Calculated results with some random noise added

approximate HSE predicts that an Al_Hf-F_i pair in monoclinic hafnia (remark: Al_Hf–F_i can rearrange into a lower defect; F_i can rearrange into a lower defect) has a binding energy for Al_Hf′ + F_i′ ⇌ (Al_Hf-F_i)′′ (energy released on pairing) of -0.4 eV.